# Surrogate-model predictions for real and hypothetical materials (not simulated directly)

Compound & Space group & Case & Method & Remark & Result \\
\hline
MnSiO4 & Cmmm & (010) surface & ML-r²SCAN+U & - & ionization potential 7.80 eV \\
Sr4Ir11CrO16(1 1 2) & I4/mmm & - & ML-r²SCAN & - & ionization potential 3.97 eV \\
HfGeVO6(1 0 0) & P4_2nm & - & ML-r²SCAN+U+rVV10 & - & ionization potential 6.52 eV \\
Na3Co3Mo2F22(0 0 1) & P2_1/c & from the bulk band edges & ML-HSE06 & - & ionization potential 9.29 eV \\
SnS monolayer in contact with AuIn2(111) & - & - & ML-r²SCAN+rVV10 & - & unrelaxed W_sep 0.59 J m-2 \\
CaCuSn(10-13) & P-6m2 & - & ML-r²SCAN & - & work function φ 3.39 eV \\
NbPd2(0 1 1) & Immm & - & ML-r²SCAN & - & work function φ 4.76 eV \\
Y2IrO6 & P2_1/c & - & ML-r²SCAN & - & electron band mass 3.3 m₀ \\
Mg(0001) on B2O3(01−11) (trigonal boria structure) & - & - & ML-r²SCAN+rVV10 with HSE06 band edges & - & n-type Schottky barrier 2.45 eV \\
film of PbFCl-type LaSF(001) on trigonal CuScS2(11-20) & - & - & ML-r²SCAN+rVV10 & this method failed a lab check & work of interfacial separation 0.77 J m-2 \\
SrCN2 & I4/mcm & - & ML-r²SCANh & - & static ε_r 10.3 \\
amorphous ZrO2 with a crystalline MoScN2 metal gate & - & - & ML-r²SCAN & a learned potential made the glass & rigid work of separation 2.20 J m-2 \\
non-crystalline Al–Si–Sc–O (24.1 at.% Al, 12 at.% Si, 1.5 at.% Sc and 62.4 at.% O) & - & - & ML-r²SCAN+rVV10 & a learned potential made the glass & modulus of elasticity in tension 116 GPa \\
CaTi2O5 & C2/m & - & ML-HSE06 & - & optical dielectric constant 4.41 \\
TiIrO4 & P2_1/c & - & ML-r²SCAN & - & shear modulus G 100 GPa \\
Ta4SiB4Se(11-28) & P-6m2 & - & ML-r²SCAN & - & work function φ 4.23 eV \\
SnO monolayer in contact with Y(10-10) & - & - & ML-r²SCAN+rVV10 with HSE06 band edges & this method failed a lab check & n-type Schottky barrier 1.75 eV \\
Y4V2O11 & P-1 & - & ML-r²SCAN & - & formation energy per atom -3.44 eV per atom \\
Sn2Sb2Te4S & P-3m1 & - & ML-r²SCAN+rVV10 & - & shear modulus G 23.2 GPa \\
Ca7La14Si2Sn7Te29 & Pm & - & ML-r²SCAN+rVV10 & - & Drude plasma energy ħΩ_p 1.23 eV \\
non-crystalline Al–Si–Sr–O–N (23.4 at.% Al, 12.8 at.% Si, 6.4 at.% Sr, 37.9 at.% O and 19.5 at.% N) & - & - & ML-HSE06 & a learned potential made the glass & predicted bandgap energy with band tails included 4.07 eV \\
stack with a mixed oxide of lanthanum (50%) and thorium (50%) between amorphous SiO2 and amorphous HfO2 & - & - & ML-r²SCAN & a learned potential made the glass; this method failed a lab check; the HfO2 is largely crystalline & ΔV_th -0.515 V \\
Au2Cd(1 0 0) & Cmcm & - & ML-r²SCAN & - & work function φ 4.63 eV \\
largely disordered Y3Ru on amorphous HfO2 with 4.5 O/nm² between them & - & - & ML-r²SCAN & a learned potential made the glass; this method failed a lab check & effective work function (EWF) 3.36 eV \\